A fitted model's guesses

Formula, Symmetry, System, Functional, Result
Pb₇Ca, "P4/mmm, tetragonal", -, ML-DFT (r2SCAN), estimated band gap 0.00 eV
Ru₇Co, "P6̄m2, hexagonal", "Co and Ru on each other's sites, charge: 0", ML-DFT (r2SCAN), energy to exchange two nearby atoms -0.21 eV